Within ML-r2SCAN+rVV10, amorphous Sn39Zr32In29 oxide (remark: a learned potential made the glass) is found to have an energy of formation ΔE<sub>f</sub> of -2.4 eV/atom.
Within ML-r2SCAN+rVV10, amorphous tin-arsenic-selenium (12 at.% Sn, 65 at.% As and 23 at.% Se) (remark: a learned potential made the glass) is found to have an energy of formation ΔE<sub>f</sub> of 0.0 eV/atom.
a-Zn-Ga-W-In-O (cation ratio Zn:Ga:W:In = 51:24:18:7) was studied in ML-r2SCAN+rVV10 (remark: a learned potential made the glass), where its energy of formation ΔE<sub>f</sub> equals -1.9 eV/atom.
a-Zr-Ta-Hf-O (cation ratio Zr:Ta:Hf = 72:19:9) was studied in ML-r2SCAN+rVV10 (remark: a learned potential made the glass), where its energy of formation ΔE<sub>f</sub> equals -3.5 eV/atom.